* Mg2HgBeS4 (I-42m): ML-r²SCAN, without spin-orbit coupling, over all directions conduction-band effective mass 0.29 m0
* AsPSiZn (Cc, No. 9), Li dopant on a Zn site (Li_{Zn}), in the growth that favours it most: ML-r²SCAN with HSE06 band edges (remark: further charges may be stable) formation energy for EF in the middle of the band gap 0.31 eV